| Crystal | Space group | Method | Remark | Result |
|---|---|---|---|---|
| Ca(111) coating on Ti-ended Ti2SC(0001) (211 MAX type) | - | ML-r²SCAN+rVV10 | this method failed a lab check | interfacial work of separation 2.22 J m⁻² |
| (001) Hf2FeSi2 surface | C2/m, no. 12 | ML-r2SCAN meta-GGA | - | work function φ 4.03 eV |
| β-Ga2O3/β-Al0.75In0.5Ga0.75O3, coherently strained to (−201)-oriented β-Al1.25In0.25Ga0.5O3 | - | an ML model of a dielectric-dependent hybrid + spin-orbit coupling | this method failed a lab check | ΔEv (β-Ga2O3 relative to β-Al0.75In0.5Ga0.75O3) -0.36 eV |
| CaMgPdSn | F-43m, no. 216 | ML-r2SCAN meta-GGA | - | ρ(300 K) 35.8 μΩ·cm |